Calculated results with some random noise added

approximate HSE06 gives the first-neighbour pair formed by Ca on the Hf sublattice and Nb substituting for Hf in monoclinic HfO2 [P21/c] a binding energy (positive if they attract) (Fermi level at the conduction band's bottom) of -0.34 eV.
approximate HSE06 gives the V_C-H_i pair in zinc-blende SiC (remark: the atom fills the vacancy) a location of ε(+3/+1) above the valence band edge of 0.65 eV.